Surrogate-model predictions

Task: estimate the ML-estimated HSE06 result for a nearest-neighbor pair of a Sc_Hf substitution and P at an O site in monoclinic HfO2 (remark: shallow levels aren't counted).
Answer: ε(+6/+4) above the valence band maximum 1.37 eV